{"formula": "Be2GeSiAs4", "sg": "C2", "xc": "ML-r2SCAN+rVV10", "hole effective mass mh* [m_e]": 0.33}
{"formula": "Cs2ZrI6 (cesium zirconium iodide)", "sg": "I4/mmm", "xc": "ML-r2SCAN+rVV10", "hole effective mass mh* [m_e]": 1.04}
{"formula": "RbLuMnSe3 (rubidium lutetium manganese selenide)", "sg": "Cmcm", "xc": "ML-r2SCAN+rVV10", "hole effective mass mh* [m_e]": 2.23}
{"formula": "C16H15N2O3P", "sg": "P-1", "xc": "ML-DFT (r2SCAN)", "hole effective mass mh* [m_e]": 11.4}
{"formula": "CsTlBr4 (cesium thallium bromide)", "sg": "Ibam", "xc": "ML-r2SCAN+rVV10", "hole effective mass mh* [m_e]": 2.60}
{"formula": "Ba2Ag2O5", "sg": "Pna21", "xc": "ML-r2SCAN+U", "hole effective mass mh* [m_e]": 8.4}
{"formula": "Rb5Cu3I2Cl6", "sg": "Cmcm", "xc": "ML-r2SCAN+rVV10", "hole effective mass mh* [m_e]": 7.9}
{"formula": "Rb3ZnCuN2F18", "sg": "P21/c", "xc": "ML-DFT (r2SCAN)", "hole effective mass mh* [m_e]": 21.0}
{"formula": "Be7Si2O11", "sg": "Pna21", "xc": "ML-DFT (r2SCAN)", "hole effective mass mh* [m_e]": 4.6}
{"formula": "Na5Li(O2)(SO4)2", "sg": "I4mm", "xc": "ML-DFT (r2SCAN)", "hole effective mass mh* [m_e]": 14.4}
{"formula": "K2SrTa2O7 (potassium strontium tantalum oxide)", "sg": "I4/mmm", "xc": "ML-DFT (r2SCAN)", "hole effective mass mh* [m_e]": 3.6}
{"formula": "Li2CoSnO4 (lithium cobalt tin oxide)", "sg": "Pc", "xc": "ML-r2SCAN+U", "hole effective mass mh* [m_e]": 11.2}
{"formula": "La2CuGaS5 (lanthanum copper gallium sulfide)", "sg": "C2/c", "xc": "ML-r2SCAN+rVV10", "hole effective mass mh* [m_e]": 1.27}
{"formula": "K2Li4UO6", "sg": "P-3m1", "xc": "ML-DFT (r2SCAN)", "hole effective mass mh* [m_e]": 4.1}
{"formula": "C14H14Cl4O", "sg": "P-1", "xc": "ML-r2SCAN+rVV10", "hole effective mass mh* [m_e]": 9.5}
{"formula": "K2Hg3F8 (potassium mercury fluoride)", "sg": "C2/m", "xc": "ML-DFT (r2SCAN)", "hole effective mass mh* [m_e]": 7.8}